formula  symmetry  theory  D_calc [g/cm³]
BiTaO4  P-1  ML-HSE06 hybrid DFT  9.3
Ba₃TeO₂  C2/c  ML-r²SCAN+rVV10  5.48
MoNb₁₅N₁₆  Fmm2  ML-r2SCAN meta-GGA  8.36
Ca2TiSi2O8  P-1  ML-r²SCAN+U  3.21
Rb₃Mg₂W₂O₈(AsO₄)  P1  ML-r²SCAN0  4.34
Na8TiRu3Cl24  P4/m  ML-r2SCAN meta-GGA  2.70
ScAgIn  P63/mmc  ML-r2SCAN meta-GGA  7.27
Hf3La2CuIn2Sb  P1  ML-r2SCAN meta-GGA  9.05